Estimates, from a fitted model

For each compound: ML-estimated formation enthalpy [eV/atom]; ML-estimated thermal conductivity [W m⁻¹ K⁻¹]; ML-estimated bulk modulus [GPa]; ML-estimated Debye temperature θ_D [K]; ML-estimated volume per atom [Å³]
EuCrNi4As4O18, -1.69 3.2 101 445 12.2
Ir0.76Co0.24O2, -0.92 47 269 433 10.5
BeFe2O4 (beryllium ferrite), -2.08 10 194 658 9.6
Bi3IO4, -1.21 1.2 47.3 190 19.9
SrAg6S4, -0.55 0.33 58 195 21
Dy5Al3, -0.42 2.2 60 240 26
Cu2P2RhIO8, -1.62 2.6 60 332 13.3
MgH6WO7, -1.60 1.7 44.6 380 9.4
CaSn2, -0.51 11 39.3 230 29
Ca5Co2, -0.01 1.7 26.7 231 31
CsH2F3, -2.17 1.0 12.8 172 16.4
Rh2FeGa, -0.51 36 210 333 13.4
PtH (platinum monohydride), 0.09 45 215 262 8.8
Rb3ZrF7 (space group Cm, #8), -3.54 0.8 27.4 241 18.7
Nd3Tl11, -0.34 25 47.6 134 27
Rh7S, -0.09 39 247 400 14.0
Cd2Mg (space group P6_3/mmc, #194), -0.07 61 45.4 220 21
Mn2Te3S8, -0.32 1.6 24.5 204 24
LaN2, -1.05 10 123 391 14.4
LiCaAs, -1.16 4.2 46.2 386 21
MgGa2Cu, -0.19 61 76 330 16.2
Li2Ag, -0.12 90 30.7 230 16.8
Ti4Si, -0.43 13 124 474 16.3
Ce2MgMoO7, -3.15 1.9 120 417 13.0